Surrogate-model predictions

Sn (100) with a TiB2 (0001) overlayer / ML-r²SCAN+rVV10 / work of separation: 3.3 J/m²
AlTi4N3 (0001) with a CoSi2 (111) overlayer / ML-r²SCAN+rVV10 / work of separation: 4.5 J/m²
Dy2O2Te (103) with a Gd2BiO2 (103) overlayer / ML-r²SCAN+rVV10 (remark: this method failed a lab check: work of separation) / work of separation: 1.4 J/m²
Rh (100) with a Zr2Ni (101) overlayer / ML-r²SCAN+rVV10 / work of separation: 5.3 J/m²
TiRu (100) with a PaIr3 (100) overlayer / ML-r²SCAN+rVV10 / work of separation: 6.1 J/m²
YH2 (111) with a Sn (110) overlayer / ML-r²SCAN+rVV10 / work of separation: 1.4 J/m²
Au (001)/TiSi2 (010) (C49 structure) stack / ML-r²SCAN+rVV10 (remark: this method has passed no lab check, and failed one on pairs that react) / work of separation: 2.8 J/m²
Pnma ScAlO3(100) on F-43m AlAs(110) / ML-r²SCAN+rVV10 / work of separation: 0.9 J/m²
LaPb3 (100) with a TiW (100) [bcc (100)] overlayer / ML-r²SCAN+rVV10 / work of separation: 2.3 J/m²
cubic CdS (110) with a KMgF3 (110) overlayer / ML-r²SCAN+rVV10 / work of separation: 0.8 J/m²
KErS2 (10-14) with a 1T'-MoTe2 (001) overlayer / ML-r²SCAN+rVV10 (remark: this method failed a lab check: work of separation) / work of separation: 0.3 J/m²
Mn2Au (001) with a RuO2 (101) overlayer / ML-r²SCAN+rVV10 / work of separation: 3.6 J/m²